Learned estimates of DFT results for materials that may not exist (not simulated directly).

Crystal; Symmetry; Theory; Formation energy with spin-orbit coupling [eV/atom]
Mn2In2Mg; P4/mbm; ML-r²SCAN; 0.0
CeCo₂Ga; Pmma, orthorhombic; ML-r²SCAN; -0.3
Ba₂MoO₇; Cm, monoclinic; ML-r²SCAN; -2.3
BaNi₂Ga₂; I4/mmm, tetragonal; ML-r²SCAN; -0.4
BRhIrO6; P-31c; ML-r²SCAN; -1.2
NiIrP; F-43m, cubic; ML-r²SCAN; -0.5
Co₄ZrSb₅; I4/m, tetragonal; ML-r²SCAN+rVV10; -0.1
Hf₃AuAl₂; I4, tetragonal; ML-r²SCAN; -0.4
Sr₂Ni₄AgSb₃; P-4m2, tetragonal; ML-r²SCAN; -0.5
Ca₂InBiSn; P4/mmm, tetragonal; ML-r²SCAN; -0.6
NiRhAs₆; Im-3m, cubic; ML-r²SCAN; -0.2
Sr2Ga6Ag6Sn7Pd; C2/m; ML-r²SCAN; -0.2
NiAgSe₂S₂; P2/m, monoclinic; ML-r²SCAN; -0.2
BiZnInTe₄; Imma, orthorhombic; ML-r²SCAN; -0.3
MgZn₂₆S₂₇; F-43m, cubic; ML-r²SCAN; -1.0
ZnScInTe₃; Pnma, orthorhombic; ML-r²SCAN+rVV10; -0.8